Machine-learning estimates, not calculations

pyrochlore Ca2Ta2O7(110) with a fcc Rh(110) overlayer was studied in estimated r2SCAN+rVV10 (remark: this method failed a lab check: work of separation), where its work of separation equals 1.19 J/m².
cubic Cs2TeBr6(111) with a cubic CdF2(111) overlayer was studied in estimated r2SCAN+rVV10, where its work of separation equals 0.35 J/m².